Learned estimates of DFT results for real and hypothetical materials (not simulated directly):

## TiB3O6 (C2/m)
ML-DFT (r2SCAN) results
modulus of elasticity in shear: 41.2 GPa

## Sr₂Ni₃ZnAs₄ (P4̄m2)
ML-DFT (r2SCAN) results
plasma frequency: 3.59 eV